Estimated by a model fitted to DFT

We ran ML-predicted HSE06 on Ca on Al's site next to Sn on Al's site in wurtzite AlN (P63mc) and found that its binding energy with the Fermi level at the valence band's top is -0.2 eV.
We ran estimated r2SCAN on Sb_int in charge state -1 in WS2 (bulk 2H) and found that its migration energy is 1 eV.
When the 1NN complex of a single Sr atom replacing Ga with the Mg-on-Ga substitution in monoclinic Ga2O3 is calculated with estimated HSE06 (remark: shallow levels aren't counted), the ε(-1/-2) above the valence band maximum is 1.54 eV.
When a single B atom replacing Ge with Au occupying one Ge site as its nearest neighbour in SiGe, ordered as zinc blende (the real alloy is random) is calculated with surrogate HSE06, the binding energy of the pair in charge state -1 is 0.04 eV.
When beryllium at a carbon site next to yttrium on the carbon site in cubic diamond (C) is calculated with ML-HSE06, the binding energy of the neutral pair is 6.2 eV.
When interstitial vanadium neighboring interstitial chlorine in diamond cubic silicon (Fd3̄m) is calculated with surrogate HSE06, the binding energy (positive if they attract) (Fermi level at the valence band's top) is 0.1 eV.
When the C_O-Zn_Al complex in theta-Al2O3 is calculated with ML-HSE06 (remark: shallow levels aren't counted), the -2/-3 level relative to the VBM is 5.39 eV.
We ran estimated HSE06 on the 1NN complex of interstitial H with Ca at a site normally held by Zn in wurtzite ZnO and found that its binding energy when E_F lies at the valence band's top is 0.23 eV.
When selenium substituting for oxygen beside a beryllium atom occupying a hafnium site in ferroelectric orthorhombic HfO2 is calculated with ML-predicted HSE06, the binding energy associated with Be_Hf(0) + Se_O(+2) → Be_Hf–Se_O(+2) is 4.44 eV.
When the V_F defect directly beside an interstitial Cr atom in CaF2 (Fm-3m) is calculated with surrogate HSE06 (remark: shallow levels aren't counted), the +1/0 level below the conduction band minimum is 1.91 eV.
When an empty Si lattice site next to N occupying one O site in low quartz (SiO2) is calculated with surrogate HSE06, the fixed-charge binding energy (q = +1) is 4.84 eV.
We ran surrogate HSE06 on Sn substituting for C paired with a vacant C site in 4H-SiC and found that its complex binding energy, Sn_C(0) + v_C(-1) → Sn_C–v_C(-1) is 2.51 eV.
When a complex of the F_i defect and Ag on the Mo sublattice at nearest-neighbour separation in 2H-MoS2 is calculated with ML-predicted HSE06 (remark: shallow levels aren't counted), the -2/-3 charge-state transition energy above the VBM is 1.35 eV.
We ran ML-HSE06 on Ag on Al's site next to Zn on La's site in rhombohedral LaAlO3 (R-3c) and found that its binding energy of the neutral pair is 0.96 eV.
When the 1NN complex of P occupying one O site with the Si-on-Y substitution in cubic Y2O3 is calculated with ML-HSE06 (remark: shallow levels aren't counted), the +6/+4 level relative to the VBM is 1.57 eV.
We ran surrogate HSE06 on the first-neighbour pair formed by In occupying one B site and substitutional P on the B site in bulk hexagonal BN (remark: shallow levels aren't counted) and found that its location of ε(+1/0) above the valence band edge is 2.9 eV.
We ran estimated HSE06 on C on the P site paired with a P vacancy [0] in zinc-blende GaP and found that its migration barrier is 2.73 eV.
We ran ML-estimated HSE06 on B on Ga's site next to Hf on Ga's site in wurtzite GaN (P63mc) and found that its energy released by the reaction B_Ga(0) + Hf_Ga(+1) → B_Ga–Hf_Ga(+1) is 0.16 eV.
We ran surrogate HSE06 on substitutional Ag on the Zr sublattice next to a V_O vacancy in HfZrO4 (Pc) (an ordered alloy) (remark: shallow levels aren't counted) and found that its E_C − ε(-3/-4) is 0.06 eV.
We ran estimated HSE06 on a single As atom replacing Ga next to the As-on-Ga substitution in crystalline InGaZnO4, with Ga and Zn ordered in rows and found that its binding energy (positive if they attract) (As_Ga(0) + As_Ga(+2) → As_Ga–As_Ga(+2)) is 0.39 eV.
When the V_Te-Na_i pair in zinc-blende ZnTe is calculated with estimated HSE06 (remark: shallow levels aren't counted), the thermodynamic +3/+1 level above the valence band is 0.57 eV.
When Te on Ge's site next to interstitial C in diamond-cubic Ge (Fd-3m) is calculated with ML-estimated HSE06 (remark: shallow levels aren't counted), the +1/0 ionization level above the VBM is 0.47 eV.
We ran estimated HSE06 on Mg on Zr's site next to P on O's site in monoclinic ZrO2 and found that its binding energy (positive if they attract) (Mg_Zr(-2) + P_O(+7) → Mg_Zr–P_O(+5)) is 3.96 eV.
When Fe migration by the interstitial mechanism in ZnSe (F-43m) (zinc-blende, charge 0) is calculated with estimated r2SCAN, the hopping barrier for long-range diffusion is 0.52 eV.